Surrogate-model predictions

compound  method  remark  work of separation [J m⁻²]
Fm-3m GeTe(110) deposited on R-3 CaSnF6(01-12)  surrogate r2SCAN+rVV10  -  0.35
Si3N4(10−10) (α-silicon nitride type)/Ni(001) interface  surrogate r2SCAN+rVV10  this method failed its lab check  2.72
Im-3m Ta(110) deposited on P6_3/mmc VP(10-10)  surrogate r2SCAN+rVV10  -  4.29
P3_121 IrGe4(10-11) deposited on P-3m1 Sc2C(0001)  surrogate r2SCAN+rVV10  -  2.91